Estimates for ideal, clean interfaces

compound & theory & remark & work of separation [J/m²] \\
\hline
MnPt(001)/Cu3TaS4(100) & ML-estimated r2SCAN+rVV10 & this method failed a lab check: work of separation & 1.66 \\
TaC(100)/ZrCoBi(100) & ML-estimated r2SCAN+rVV10 & this method failed a lab check: work of separation & 2.2 \\